Estimates for ideal, clean interfaces

1. cubic La(110) on tetragonal MoO2(100): ML-estimated r2SCAN+rVV10 work of separation W_sep 3.02 J/m^2
2. P63/mmc YSF(10-10) on P4mm PbTiO3(100): ML-estimated r2SCAN+rVV10 work of separation W_sep 0.55 J/m^2
3. rhombohedral CsICl2(11-20) on rhombohedral RbYS2(0001): ML-estimated r2SCAN+rVV10 work of separation W_sep 0.21 J/m^2
4. I4/mmm WSi2(001) on Pm-3m TmAu(100): ML-estimated r2SCAN+rVV10 work of separation W_sep 3.81 J/m^2
5. Pm-3m MgAu(100) on Pm-3m MgPd(110): ML-estimated r2SCAN+rVV10 work of separation W_sep 2.22 J/m^2
6. hexagonal Ti(10-11) on tetragonal ScVO4(101): ML-estimated r2SCAN+rVV10 (remark: this method failed a lab check: work of separation) work of separation W_sep 3.68 J/m^2
7. H-phase Ti2AlN(0001) on cubic LaPb3(111): ML-estimated r2SCAN+rVV10 work of separation W_sep 2.79 J/m^2
8. film of RuAl(110) on TaSi2(10−11): ML-estimated r2SCAN+rVV10 (remark: this method has passed no lab check, and failed one on pairs that react) work of separation W_sep 4.29 J/m^2